Estimates, from a fitted model

Re: ML-estimated elastic constant C44 of NaGdFe$_{6}$Se$_{11}$
It's 22.9 GPa.
Importantly, the ML-estimated elastic constant C44 of RbCo$_{3}$B$_{3}$F$_{16}$ is 25 GPa.